A fitted model's guesses for known or invented materials (not first-principles results):

TlAlH2SeBr4 (Cmcm, no. 63) | ML-r2SCAN+rVV10 | electron effective mass: 0.79 m_0
SnSr2 (Pnma, no. 62), point defect Co_{Sn} | ML-HSE06 (remark: further charges may be stable) | E(0/−1) - E_VBM: 0.39 eV
Co3Ti in contact with Al2O3 | ML-r2SCAN (remark: a learned potential made the glass; this method failed a lab check) | Φ_m,eff: 4.19 eV
a-Zr0.73Y0.27OxNy (N/(N+O) = 0.42) | ML-r2SCAN with HSE06's shift (remark: a learned potential made the glass; this method failed a lab check) | estimated Tauc band gap: 3.18 eV